Rough figures, taken from calculations and perturbed at random

[approximate HSE06 hybrid DFT] cubic BN, Si dopant on a B site paired with an O dopant on a N site: (2+/0) defect level above the top of the valence band = 3.73 eV
[approximate HSE06 hybrid DFT] diamond-cubic Ge (space group Fd3̄m, #227), substitutional N dopant paired with a substitutional B dopant: (-/3-) defect level above the top of the valence band = 0.42 eV
[approximate HSE06 hybrid DFT] wurtzite GaN, Be dopant on a Ga site paired with an As dopant on a N site (remark: As_N–Be_Ga(+4) can rearrange into a lower defect; As_N–Be_Ga(+4) has rearranged away from the named sites; As_N–Be_Ga(+4) may not be converged; As_N–Be_Ga can rearrange into a lower defect): (4+/2+) defect level above the top of the valence band = 0.42 eV
[approximate HSE06 hybrid DFT] c-In₂O₃, In vacancy paired with a Hf dopant on an In site (remark: Hf_In–v_In(+2) can rearrange into a lower defect; the host may rearrange around Hf_In–v_In(+2); the host may rearrange around Hf_In–v_In(+1)): (2+/+) defect level above the top of the valence band = 1.08 eV
[approximate HSE06 hybrid DFT] HfZrO₄ (hafnium zirconium oxide) (space group Pc, #7), W dopant on a Hf site paired with a La dopant on a Hf site, ordered alloy structure: (+/0) defect level above the top of the valence band = 3.22 eV
[approximate HSE06 hybrid DFT] baddeleyite-type HfO₂, F dopant on an O site paired with a Ba dopant on a Hf site (remark: the host may rearrange around Ba_Hf–F_O(+1)): (+/-) defect level above the top of the valence band = 1.51 eV
[approximate HSE06 hybrid DFT] zincblende GaAs (space group F4̄3m, #216), H interstitial paired with a Sn dopant on a Ga site: (2+/0) defect level above the top of the valence band = 0.13 eV
[approximate HSE06 hybrid DFT] corundum (Al₂O₃), F dopant on an O site paired with a C dopant on an O site (remark: C_O–F_O(+5) may not be converged; C_O–F_O(+4) may not be converged; the host may rearrange around C_O–F_O(+5)): (5+/4+) defect level above the top of the valence band = 1.03 eV
[approximate HSE06 hybrid DFT] baddeleyite (ZrO₂), O vacancy paired with a C dopant on an O site (remark: C_O–v_O(+6) may not be converged): (6+/0) defect level above the top of the valence band = 2.29 eV
[approximate HSE06 hybrid DFT] 4H-SiC (space group P63mc), Ga on Si's site next to interstitial O: (-/3-) defect level above the top of the valence band = 3.22 eV
[approximate HSE06 hybrid DFT] rutile TiO₂ (space group P4₂/mnm, #136), O vacancy (remark: sensitive to the host's soft mode): (+/0) defect level above the top of the valence band = 3.48 eV
[approximate HSE06 hybrid DFT] α-quartz GeO2 (space group P3121), interstitial H next to interstitial H: (2+/0) defect level above the top of the valence band = 3.45 eV
[approximate HSE06 hybrid DFT] zircon-type HfSiO₄, O vacancy paired with an Y dopant on a Hf site: (-/2-) defect level above the top of the valence band = 7.14 eV
[approximate HSE06 hybrid DFT] cubic Sc2O3 (space group Ia-3), O vacancy: (0/-) defect level above the top of the valence band = 6.05 eV
[approximate HSE06 hybrid DFT] rutile SnO2 (space group P42/mnm), Nb on Sn's site next to a vacancy of O (remark: at or just beyond a band edge in HSE06): (+/0) defect level above the top of the valence band = 3.09 eV
[approximate HSE06 hybrid DFT] cubic Y₂O₃ (space group Ia3̄, #206), Y vacancy (remark: the host may rearrange around v_Y(+1)): (+/0) defect level above the top of the valence band = 0.82 eV
[approximate HSE06 hybrid DFT] zincblende InP (space group F4̄3m, #216), Sn dopant on an In site paired with P on the In site: (2+/+) defect level above the top of the valence band = 0.39 eV
[approximate HSE06 hybrid DFT] Cu₂O (copper oxide) (space group Pn3̄m, #224), H interstitial paired with a Na dopant on a Cu site: (+/0) defect level above the top of the valence band = 1.19 eV
[approximate HSE06 hybrid DFT] InGaZnO₄ (indium gallium zinc oxide) (space group P2/m, #10), O interstitial paired with Ga on the Zn site, ordered alloy structure: (+/-) defect level above the top of the valence band = 1.96 eV
[approximate HSE06 hybrid DFT] diamond (C), substitutional O dopant paired with a substitutional Ge dopant: (2+/+) defect level above the top of the valence band = 0.43 eV
[approximate HSE06 hybrid DFT] β-Ga2O3 (space group C2/m), Mg on Ga's site next to Mg on Ga's site: (+/0) defect level above the top of the valence band = 0.31 eV
[approximate HSE06 hybrid DFT] zincblende SiGe, silicon–germanium divacancy, ordered alloy structure (remark: v_Ge–v_Si(0) can rearrange into a lower defect; v_Ge–v_Si can rearrange into a lower defect): (0/-) defect level above the top of the valence band = 0.04 eV
[approximate HSE06 hybrid DFT] rhombohedral AlLaO₃ (space group R3̄c, #167), N dopant on an O site paired with a N dopant on an O site: (+/0) defect level above the top of the valence band = 2.47 eV
[approximate HSE06 hybrid DFT] tetragonal SrTiO3 (space group I4/mcm), Na on Sr's site next to Na on Sr's site (remark: sensitive to the host's soft mode; the perfect host can distort, which the reference lacks; the host may rearrange around Na_Sr–Na_Sr(0)): (0/2-) defect level above the top of the valence band = 0.63 eV